Predictions of a model fitted to DFT for real and hypothetical materials (not simulated directly):

Calculations on the AuCu3/O-terminated diamond(110) interface with ML-r2SCAN with HSE06 band edges (remark: this method failed a lab check) yield an n-type barrier height of 3.38 eV. With ML-DFT-r2SCAN, we obtain for AuOF (P2_1/c) an estimated Eg of 1.64 eV.